To the reader: each result here is what a machine-learned model estimates the named functional would give, not a calculation or measurement. Some random noise has been added.

What does ML-HSE06 give for the neutral-state binding energy of zinc-blende GaAs with the H_As substitutional defect sitting right next to a single Ti interstitial? 2.6 eV.
The table lists the ML-HSE06 binding energy for a pair of adjacent defects in WS2 (P63/mmc) comprising the As_W substitutional defect and the W interstitial (remark: all defects neutral) as 2.5 eV.
For a system consisting of the Mn interstitial at the interface between Nb3Ge and Si(001) (remark: an idealized interface), the ML-r2SCAN segregation energy per atom (most stable interface position minus a position inside the semiconductor) is -2.9 eV.
If you need the binding energy (drop in energy from two distant neutral defects to one neutral pair) for Se on the O sublattice in the first coordination shell of the O vacancy in TiO2 (I41/amd), ML-HSE06 gives 0.6 eV.
At the ML-HSE06 level, the pair binding energy (neutral charge states, negative if unbound) for one In atom in place of a host Ti atom as a nearest neighbour of Hf substituting for Ti in TiO2 (I41/amd) is 0.3 eV.
Q: What is the ML-HSE06 pairwise binding energy for the nearest-neighbour configuration of the H interstitial and an interstitial N atom in TiO2 (I41/amd) (remark: all defects neutral)? A: 3.0 eV.
Estimated incremental binding energy (separate cluster and interstitial minus the combined complex, all neutral) for the dopant-decorated vacancy SnV in silicon with the Ti interstitial attached (ML-HSE06): 2.23 eV.
Based on ML-r2SCAN+rVV10, the separation energy per unit area (after relaxation, impurity kept on the side that minimizes the energy) for the TiN(001)/V2C(110) (ζ-Fe2N structure) interface with C at 1/2 monolayer coverage (remark: this method has passed no lab check, and failed one on pairs that react) is estimated at about 1.4 J/m2.
The ML-r2SCAN value of the minimum segregation energy (interface minus semiconductor interior, at the most favourable site) for an interface between TiCu and Si(001) containing a single P atom replacing Si (remark: an idealized interface) is about -1.4 eV.
Result for the Zn interstitial at the Si(001) face beneath a layer of NbPtSi (remark: an idealized interface), ML-r2SCAN level, dopant segregation energy: -1.53 eV.
The short answer is that the ML-HSE06 binding energy for the 1NN complex of the vanadium-on-W substitution with Fe at a site normally held by W in monolayer WS2 (remark: all defects neutral) is about 1.0 eV.
As for Zn at an interstitial site at the interface of SiGe(001) with an overlayer of Hf (remark: an idealized interface), the minimum segregation energy (interface minus semiconductor interior, at the most favourable site) with ML-r2SCAN comes out at -2.5 eV.
In this work, the pairing energy (isolated neutral defects minus neutral pair, positive if bound) for the As-on-Si substitution as a nearest neighbour of Hf on the Si sublattice in Si at the ML-HSE06 level is 0.8 eV.
Based on ML-HSE06, the binding energy (drop in energy from two distant neutral defects to one neutral pair) for a pair of adjacent defects in hexagonal La2O3 comprising the Bi-on-O substitution and substitutional N on the O site is estimated at 0.8 eV.
Evaluating the relaxed work of separation (impurity left on the energetically preferred surface) for a layer of Al(111) on a substrate of B-ended aluminium diboride-type AlB2(0001) with 9.7e14 atoms/cm² of F sandwiched between them (remark: not checked against measurements) with ML-r2SCAN gives 1.8 J/m2.
